crystal; symmetry; system; functional; remark; result
triclinic K2RbC3N3 (001); P1, #1; from the bulk band edges; ML-HSE06 hybrid DFT; -; electron affinity 0.00 eV
tetragonal MgGa2GeN4; I-42m, #121; hydrogen interstitial (H_i), in the growth regime where the defect forms most readily; ML-r2SCAN with HSE06 band edges; further charges may be stable; formation energy with Fermi level at valence band top (charge -1) 5.80 eV
monoclinic Pu2AlSi12Ag2Rh4; C2/m, #12; -; ML-r2SCAN meta-GGA; -; sunlight absorbed by an opaque piece 46.5 %
GeC; F-43m; -; ML-r2SCAN meta-GGA; -; isochoric specific heat at 298 K 0.384 J/(g K)
monoclinic platinum(IV) fluoride (PtF4); P2/c, #13; -; ML-r2SCAN+rVV10; -; vibrational free energy (200 K) 44.9 meV/atom
RuAl(110) on BeO(10−10) (wurtzite structure); -; -; ML-r2SCAN+rVV10; this method failed a lab check; contact angle 132 degrees
orthorhombic Mn3Al4Ge2; Immm, #71; -; ML-r2SCAN meta-GGA; -; states at the Fermi level 0.339 per eV per atom
monoclinic Ca3Nd3Ga4Co3Pt3; Cc, #9; -; ML-r2SCAN meta-GGA; -; highest phonon frequency 241 cm-1
monoclinic cupric molybdate (CuMoO4); P2/c, #13; -; ML-PBEsol+U; -; birefringence 0.341
monoclinic Ca2CuSb; C2, #5; -; ML-r2SCAN meta-GGA; -; sunlight absorbed by an opaque piece 57.5 %
LiZr2Sc2TePd14; C2/m; -; ML-r2SCAN meta-GGA; -; cohesive energy with spin-orbit coupling 4.75 eV/atom
CaIrO2N; P1; -; ML-r2SCAN meta-GGA; -; cohesive energy with spin-orbit coupling 5.21 eV/atom